LuSb2O4Cl (space group #123) by ML-DFT (r2SCAN) => hole mass 0.79 m_e
Sr2MgNi3Si4 (space group P-4m2) by ML-DFT (r2SCAN) => bulk modulus 92 GPa
Lu2ZrN2 (space group Immm) by ML-DFT-PBEsol => resistivity at 300 K 22.6 μΩ cm
MoNi4/InGaP2(001) contact by ML-r2SCAN with HSE06 band edges (remark: this method failed a lab check) => electron barrier 0.86 eV
Pnma LaYO3(001) on Pnma Sr3SiO(010) by ML-r2SCAN+rVV10 with HSE06 band edges => valence offset (film less substrate) -4.00 eV
Al$_{2}$O$_{3}$/Ta$_{2}$O$_{5}$-doped SiO$_{2}$ glass (6 mol% Al$_{2}$O$_{3}$ and 3.8 mol% Ta$_{2}$O$_{5}$) by ML-DFT (r2SCAN) (remark: a learned potential made the glass) => estimated gap with tail states 4.26 eV
PbZrLu2Na2O8 (space group #62) by ML-DFT (r2SCAN) => electron effective mass 0.61 m_e
Ba2Cr2O7 (space group P-1) by ML-r2SCAN+U => estimated band gap 0.58 eV
Bi2BaSe4 (space group #62) by ML-r2SCAN+rVV10 => formation energy -1.03 eV/atom
Fm-3m Cu(111) on Fm-3m KH(100) by ML-r2SCAN+rVV10 (remark: this method failed a lab check) => work of separation 0.70 J/m²
In0.5625Al0.3125Ga0.125As–InxAl1−xP (x = 0.875) heterointerface, coherently strained to (110)-oriented InP by ML-HSE06+SOC (remark: this method failed a lab check) => hole barrier from the first layer into the second 0.35 eV
Rb30Sr2Ca2IrO9 (space group P3m1) by ML-DFT (r2SCAN) => estimated band gap 0.00 eV